* palladium(100) [Fm$\bar{3}$m]/Bi$_{2}$Al$_{4}$O$_{9}$(010) [Pbam] interface: ML-r²SCAN+rVV10 with HSE06 band edges (remark: this method failed a lab check) n-type Schottky barrier height 1.52 eV
* aluminum(100) [Fm$\bar{3}$m]/Sr$_{2}$GeSe$_{4}$(010) [Ama2] interface: ML-r²SCAN+rVV10 with HSE06 band edges (remark: this method failed a lab check) n-type Schottky barrier height 0.86 eV
* NdPt$_{2}$(100) [Fd$\bar{3}$m]/strontium telluride (100) [Fm$\bar{3}$m] interface: ML-r²SCAN+rVV10 with HSE06 band edges (remark: this method failed a lab check; 4f levels left out) n-type Schottky barrier height 0.67 eV
* Pnma NiSi(011) on P-3m1 BaMg2Sb2(10-11): ML-r²SCAN+rVV10 with HSE06 band edges (remark: this method failed a lab check) n-type Schottky barrier height 0.46 eV
* MgAg(100) [Pm$\bar{3}$m]/dicalcium silicide (100) [Pnma] interface: ML-r²SCAN+rVV10 with HSE06 band edges (remark: this method failed a lab check) n-type Schottky barrier height 0.37 eV
* Hf$_{5}$Al$_{3}$N(10$\bar{1}$1) [P6$_{3}$/mcm]/rubidium calcium fluoride (100) [Pm$\bar{3}$m] interface: ML-r²SCAN+rVV10 with HSE06 band edges (remark: this method failed a lab check) n-type Schottky barrier height 1.64 eV
* Fm-3m Au(111) on P21/c La2SiO5(010): ML-r²SCAN+rVV10 with HSE06 band edges (remark: this method failed a lab check) n-type Schottky barrier height 3.57 eV
* pentatitanium trisilicide (10$\bar{1}$0) [P6$_{3}$/mcm]/tribarium silicate (001) [I4/mcm] interface: ML-r²SCAN+rVV10 with HSE06 band edges (remark: this method failed a lab check) n-type Schottky barrier height 1.76 eV
* tantalum diboride (10$\bar{1}$1) [P6/mmm]/Na$_{3}$OCl(100) [Pm$\bar{3}$m] interface: ML-r²SCAN+rVV10 with HSE06 band edges (remark: this method failed a lab check) n-type Schottky barrier height 0.39 eV
* tantalum hemicarbide (0001) [P$\bar{3}$m1]/SrGeTeO$_{6}$(11$\bar{2}$0) [P312] interface: ML-r²SCAN+rVV10 with HSE06 band edges (remark: this method failed a lab check) n-type Schottky barrier height 1.11 eV
* tantalum diboride (10$\bar{1}$1) [P6/mmm]/KAs(001) [P2$_{1}$2$_{1}$2$_{1}$] interface: ML-r²SCAN+rVV10 with HSE06 band edges (remark: this method failed a lab check) n-type Schottky barrier height 1.02 eV
* cobalt monogermanide (110) [C2/m]/barium hydride chloride (101) [P4/nmm] interface: ML-r²SCAN+rVV10 with HSE06 band edges (remark: this method failed a lab check) n-type Schottky barrier height 1.76 eV
* silver(111) [Fm$\bar{3}$m]/lanthanum niobate (010) [C2/c] interface: ML-r²SCAN+rVV10 with HSE06 band edges (remark: this method failed a lab check) n-type Schottky barrier height 1.08 eV
* Fm-3m Co2FeAl(110) on Fm-3m RbH(100): ML-r²SCAN+rVV10 with HSE06 band edges (remark: this method failed a lab check) n-type Schottky barrier height 1.32 eV
* rhodium(100) [Fm$\bar{3}$m]/XeIF$_{7}$(001) [I4/m] interface, fit 2: ML-r²SCAN+rVV10 with HSE06 band edges (remark: this method failed a lab check) n-type Schottky barrier height 1.14 eV
* V$_{6}$Si$_{5}$(011) [Ibam]/zirconium diselenide (0001) [P$\bar{3}$m1] interface: ML-r²SCAN+rVV10 with HSE06 band edges (remark: this method failed a lab check) n-type Schottky barrier height 0.17 eV